Estimates for ideal, clean interfaces

Crystal  Functional  Remark  Work of separation [J/m^2]
CoGe(001) covered by hexagonal NbN(10-10)  estimated r2SCAN+rVV10  -  2.16
Ag2ZnSiO4(010) covered by Pd4S(110)  estimated r2SCAN+rVV10  this method failed a lab check: work of separation  2.27
F-43m BeS(110) on P42/mnm ZnF2(101)  estimated r2SCAN+rVV10  -  1.49
Pm-3m AuZn(100) on Pn-3m Cu2O(111)  estimated r2SCAN+rVV10  this method failed a lab check: work of separation  2.03